# Machine-learning estimates for known or invented materials

When a-In0.66Mg0.19Zn0.15Ox is calculated with ML-r2SCAN+rVV10 (remark: a learned potential made the glass), the mean coordination of the cations is 5.22.
We ran ML-DFT (r2SCAN) on Sr3Al3NbPt2O14 in P321 and found that its vibrational free energy (100 K) is 70.7 meV/atom.